* Cd3Co on amorphous ZrO2: ML-r2SCAN meta-GGA (remark: a learned potential made the glass; this method failed a lab check) WF_eff 3.9 eV
* amorphous As14In4Se82: ML-r2SCAN+rVV10 (remark: a learned potential made the glass) E 14 GPa
* orthorhombic Sr2PdO3(001) on tetragonal K2HgO2(001): ML-r2SCAN+rVV10 with HSE06 band edges ΔE_v (Sr2PdO3 relative to K2HgO2) 1.4 eV
* CuGa2 on O-terminated diamond(001): ML-r2SCAN with HSE06 band edges (remark: this method failed a lab check) n-type barrier height 3.6 eV
* Ag2CdSiTeSe3 [Cm], Tb on Ag's site, in the growth that favours it most: ML-r2SCAN+rVV10 with HSE06 band edges (remark: further charges may be stable) E_form (E_F at midgap) 2.2 eV
* NaAlSiO4 [P213]: ML-r2SCAN+U and HSE06 ion-clamped dielectric constant 2.2
* amorphous 73Al2O3-27B2O3 (mol%): ML-r2SCAN+rVV10 (remark: a learned potential made the glass) formation energy -3.0 eV/atom
* a-Si0.6Mg0.32Ta0.08O1.147N0.382: ML-r2SCAN meta-GGA (remark: a learned potential made the glass) formation energy -2.4 eV/atom